Surrogate-model predictions

LaCd(111) deposited on LaPb<sub>3</sub>(110) by ML-predicted r2SCAN+rVV10 → work of separation 2 J/m2
Si(111) deposited on CoF<sub>2</sub>(100) by ML-predicted r2SCAN+rVV10 → work of separation 1.65 J/m2
Ir<sub>2</sub>Si(100) deposited on ZrRh<sub>3</sub>(110) by ML-predicted r2SCAN+rVV10 → work of separation 4.79 J/m2
SrHg(110) deposited on Ba<sub>3</sub>P<sub>2</sub>O<sub>8</sub>(0001) by ML-predicted r2SCAN+rVV10 (remark: this method failed a lab check: work of separation) → work of separation 0.47 J/m2
F-43m VFeSb(100) on Fd-3m MgAl2O4(100) by ML-predicted r2SCAN+rVV10 → work of separation 1.94 J/m2
PrH<sub>2</sub>(110) deposited on SrNbO<sub>3</sub>(100) by ML-predicted r2SCAN+rVV10 → work of separation 2.06 J/m2
FeNi(101) deposited on Fe(110) by ML-predicted r2SCAN+rVV10 → work of separation 4.94 J/m2
F-43m ZnTe(100) on Pm-3m CsAu(100) by ML-predicted r2SCAN+rVV10 → work of separation 1.19 J/m2
PrCd(100) deposited on AlB<sub>2</sub>(10-12) by ML-predicted r2SCAN+rVV10 → work of separation 3.09 J/m2
Mg(0001) deposited on AgAlS<sub>2</sub>(101) by ML-predicted r2SCAN+rVV10 (remark: this method failed a lab check: work of separation) → work of separation 1.11 J/m2
Im-3m V(110) on P-3m1 BaMg2Bi2(10-11) by ML-predicted r2SCAN+rVV10 (remark: this method failed a lab check: work of separation) → work of separation 1.61 J/m2
PbBrF(001) deposited on Ca<sub>2</sub>Ge(100) by ML-predicted r2SCAN+rVV10 → work of separation 0.43 J/m2